## WRuO4(10-1) slab (space group P21/c, no. 14), from the bulk band edges
ML-hybrid DFT (HSE06) results
valence band maximum below the vacuum level: 6.1 eV

## FeO(111) slab (space group C2/m, no. 12), from the bulk band edges
ML-hybrid DFT (HSE06) results
valence band maximum below the vacuum level: 4.2 eV

## BaMnAsCl(100) slab (space group P4/nmm, no. 129), from the bulk band edges
ML-hybrid DFT (HSE06) results
valence band maximum below the vacuum level: 4.2 eV

## ZnIn2Se4 (space group I-4), (110) surface, from the bulk band edges
ML-DFT (r2SCAN) results
valence band maximum below the vacuum level: 6.3 eV

## Au2Zr(SO3)2F2(021) slab (space group Cmce, no. 64), from the bulk band edges
ML-hybrid DFT (HSE06) results
valence band maximum below the vacuum level: 7.3 eV

## WMo2Sb4AsTe2 (space group I4/mmm), (301) surface, from the bulk band edges
ML-hybrid DFT (HSE06) results
valence band maximum below the vacuum level: 4.9 eV

## CaBi2B4O10(001) slab (space group P-1, no. 2), from the bulk band edges
ML-DFT (r2SCAN) results
valence band maximum below the vacuum level: 5.9 eV

## CdPoO3(0001) slab (space group R-3, no. 148), from the bulk band edges
ML-DFT (r2SCAN) results
valence band maximum below the vacuum level: 5.4 eV

## HfCdTeO5(110) slab (space group Pnnm, no. 58), from the bulk band edges
ML-DFT (r2SCAN) results
valence band maximum below the vacuum level: 6.4 eV

## Cs7Mo3O13(10-2) slab (space group P21/m, no. 11), from the bulk band edges
ML-r2SCAN+U results
valence band maximum below the vacuum level: 4.8 eV

## CaGd4O7(100) slab (space group C2/m, no. 12), from the bulk band edges
ML-DFT (r2SCAN) results
valence band maximum below the vacuum level: 5.1 eV

## CdGeSe2(102) slab (space group I-42d, no. 122), from the bulk band edges
ML-DFT (r2SCAN) results
valence band maximum below the vacuum level: 5.1 eV